formula  method  remark  work of adhesion (at most twice the metal's surface energy) [J/m²]
Cr(110)/Sn-terminated SrSnO$_{3}$(010) interface  ML-r2SCAN+rVV10  this method failed a lab check  2.96